Estimated by a model fitted to DFT

When Na(110) on TiSi(001) (FeB structure) is calculated with estimated r2SCAN+rVV10 (remark: this method has passed no lab check, and failed one on pairs that react), the reversible work per unit area to separate the interface into two free surfaces is 1 J/m².
When Fm-3m Co2MnSn(111) on P63/mmc BaNiO3(10-10) is calculated with estimated r2SCAN+rVV10 (remark: this method failed a lab check: work of separation), the work per unit area to separate the interface into two free surfaces is 2.1 J/m².
When a film of CsCl-type HoRh (110) on rhombohedral RhF3 (01-12) is calculated with estimated r2SCAN+rVV10 (remark: this method failed a lab check: work of separation), the work per unit area to separate the interface into two free surfaces is 3.8 J/m².
We ran estimated r2SCAN+rVV10 on Pm-3n Cr3Si(100) on Pm-3n Nb3Pt(100) and found that its work per unit area to separate the interface into two free surfaces is 4.6 J/m².